Compound	Symmetry	Functional	Remark	Result
amorphous Al54Ta36As10 oxide	-	an ML model of a learned potential	-	mass per unit volume 4.9 g/cc
Sb1 Se4 Y1	P-1, No. 2	ML-r2SCAN+rVV10	without LO-TO splitting	maximum zone-center phonon frequency (no LO-TO splitting) 251 1/cm
amorphous Al0.5Sn0.5O1.07N0.46 on Si	-	ML-r2SCAN with hybrid band edges	a learned potential made the glass; this method failed a lab check	conduction band offset (Al0.5Sn0.5O1.07N0.46 relative to Si) -0.4 eV
I6 Pa1 Te1 Tl1	P312, No. 149	ML-r2SCAN+U+rVV10	-	estimated bandgap 1.3 eV